Surrogate-model predictions for real and hypothetical materials:

formula & space group & method & B [GPa] \\
\hline
Co2AgBi2Te12Rh & #36 & ML-r2SCAN+U & 40 \\
Ag2WMg & #225 & ML-r2SCAN meta-GGA & 114 \\
Nb4Tl2SiSn4Te10 & #71 & ML-r2SCAN meta-GGA & 41 \\
Tl2HfO3 & F-43m & ML-r2SCAN meta-GGA & 29 \\
LiSr2N2 & #31 & ML-r2SCAN meta-GGA & 46 \\
Cu4PrB4 & #86 & ML-r2SCAN meta-GGA & 155 \\
Cr3Mn3As2N & #40 & ML-r2SCAN meta-GGA & 89 \\
Ag3PtBa4 & #25 & ML-r2SCAN meta-GGA & 26 \\
Ti4ZnAl4 & I4/mmm & ML-r2SCAN meta-GGA & 115 \\
Ti5Sc12N18 & #2 & ML-r2SCAN meta-GGA & 219 \\
InAc5Se8 & #82 & ML-r2SCAN+rVV10 & 58 \\
Zr2SnBa3O9 & #164 & ML-r2SCAN meta-GGA & 161 \\